# Values estimated by a neural network for known or invented materials (not calculations)

Ti2Ag9Bi6AsS20 (R-3m, No. 166) / ML-r²SCAN / D_calc: 6.04 g/cm3